Estimates for ideal, clean interfaces

Calculations on Cu(001) on Mo2C(101) (ζ-Fe2N structure) with ML-estimated r2SCAN+rVV10 (remark: this method has passed no lab check, and failed one on pairs that react) yield a work of separation of 3.23 J/m².
Calculations on a ScRh3 (111)/PdCoO2 (01-15) stack with ML-estimated r2SCAN+rVV10 yield a work of separation of 2.96 J/m².
Calculations on a LaMg2 (100)/tetragonal ZrO2 (101) stack with ML-estimated r2SCAN+rVV10 (remark: this method failed a lab check: work of separation) yield a work of separation of 1.35 J/m².
With ML-estimated r2SCAN+rVV10, we obtain for the CrB-type TaB (101)–Ti (0001) interface (remark: this method has passed no lab check, and failed one on pairs that react) a work of separation of 4.93 J/m².
Calculations on a LaMg2 (111)/tetragonal ZrO2 (101) stack with ML-estimated r2SCAN+rVV10 (remark: this method failed a lab check: work of separation) yield a work of separation of 1.43 J/m².
Calculations on an AgLaOS (001)/KrF2 (112) stack with ML-estimated r2SCAN+rVV10 yield a work of separation of 1.06 J/m².
Calculations on P63/mmc CuS(0001) on Fm-3m Au(111) with ML-estimated r2SCAN+rVV10 yield a work of separation of 1.42 J/m².
With ML-estimated r2SCAN+rVV10, we obtain for a Ni2Ge (100)/TaB (010) stack a work of separation of 4.56 J/m².
Calculations on P-6m2 WC(10-10) on F-43m NbRuSb(110) with ML-estimated r2SCAN+rVV10 (remark: this method failed a lab check: work of separation) yield a work of separation of 3.88 J/m².
Calculations on a NdCd (111)/Cd (0001) stack with ML-estimated r2SCAN+rVV10 yield a work of separation of 1.59 J/m².
Calculations on a Na (110)/B (11-20) stack with ML-estimated r2SCAN+rVV10 (remark: this method failed a lab check: work of separation) yield a work of separation of 1.48 J/m².
Calculations on Fm-3m Au(100) on Pnma K2SO4(001) with ML-estimated r2SCAN+rVV10 (remark: this method failed a lab check: work of separation) yield a work of separation of 0.33 J/m².
Calculations on a RuAl (110)/Cr2AlC (0001) stack with ML-estimated r2SCAN+rVV10 yield a work of separation of 5.54 J/m².
Calculations on Pm-3m NbRh3(110) on P21/m Bi2In4S9(100) with ML-estimated r2SCAN+rVV10 (remark: this method failed a lab check: work of separation) yield a work of separation of 1.88 J/m².
With ML-estimated r2SCAN+rVV10, we obtain for a LaRu2 (111)/Mo2GaC (0001) stack a work of separation of 3.44 J/m².
With ML-estimated r2SCAN+rVV10, we obtain for P42/nmc HfO2(001) on I41/a ZrGeO4(001) a work of separation of 2.09 J/m².